Estimates, from a fitted model

Columns: ML-estimated coefficient of linear thermal expansion [10⁻⁶/K]; ML-estimated shear modulus G [gigapascals]
TaI5 (tantalum iodide) is 31.1 7.1
Y2.97Sr0.03AlO6 (yttrium strontium aluminum oxide) is 9.2 73
TeS2 (P42/mnm) is 25.5 11.8
CaC0.5N0.5 is 14.2 27.4
CoSi4 (cobalt silicide) is 9.6 86
Rb3KW0.06Mo1.94O8 is 33.9 12.1
Mn0.89Mg0.11O (manganese magnesium oxide) is 11.9 59
Zn-Ru compound ZnRu is 10.6 83
Zn2Ge (zinc germanide) (Fm-3m) is 17.5 34.0
Ca-Cd compound Ca2Cd (P63/mmc) is 21.2 14.5
Ti0.85Si0.15N is 10.1 174
Si4Ni3 is 11.3 74
NaHo(WO4)2 (C2/c) is 10.4 41.4
Ba(SnGe)2 is 16.0 21.9
Ce2B3C2 is 8.1 76
Ta0.42Sb0.58BO4 is 4.2 103
CsMgSb (cesium magnesium antimonide) is 24.3 13.3
La3Mn4BO11 is 10.4 58
Cs4Fe4Ge3Bi2O15 is 12.3 24.5
CaSmNiO4 is 11.6 66
ScAsO4 is 6.1 75
Cr4CuO13 (chromium copper oxide) is 15.8 14.3
Ba2Ti2FeRe2S14 is 13.5 21.7
Sc3Ti7C3O9 is 10.7 103
Lu3Al2Pd3F21 (lutetium aluminum palladium fluoride) is 11.6 29.8
SbCr3(BO3)4 is 7.0 80
CeNb2P2C is 8.7 90
Li0.98Co0.7Fe0.3O2 (lithium cobalt iron oxide) (R-3m) is 12.3 79
KTiVO5 (potassium titanium vanadium oxide) is 11.1 39.8
Li15La2Tl3O15 (lithium lanthanum thallium oxide) is 18.2 51
SiTc is 8.7 117
K-Ba compound K0.4Ba0.6 is 36.6 2.90